# Surrogate-model predictions for real and hypothetical materials

Q: What does ML-r2SCAN+U give for MoO6Si2 (No. 15)?
A: The electron effective mass m* is 11 m_0.

Task: estimate the ML-DFT-HSE06 result for ordered Sr0.25Ca0.75Lu2O4 (No. 6) (remark: without LO-TO splitting).
Answer: highest phonon wavenumber at q = 0 (without LO–TO splitting) 655 cm-1

Task: estimate the ML-r2SCAN+rVV10 result for Fm-3m ErAs(100) on P63/mmc InSe(0001) (remark: this method failed a lab check).
Answer: work of separation per unit area 0.4 J/m2

Task: estimate the ML-r2SCAN+rVV10 with HSE06 band edges result for BeO(10-10)/InGaO3(11-20).
Answer: valence band step from InGaO3 to BeO -0.5 eV

Q: What does ML-r2SCAN+rVV10 give for GaPO4(0001)/NiBr2(0001) (remark: this method failed a lab check)?
A: The work of separation per unit area is 0.3 J/m2.

Task: estimate the ML-r2SCAN+rVV10 result for a neutral Ti vacancy in O7TiY2 (No. 11) (Ti-rich growth conditions).
Answer: E_f 13.3 eV

Task: estimate the ML-DFT-HSE06 result for NaO2Pr (No. 62).
Answer: high-frequency dielectric constant 3.4

Task: estimate the ML-DFT-r2SCAN result for FeMnS4Y (No. 14).
Answer: modulus of rigidity (G) 27 GPa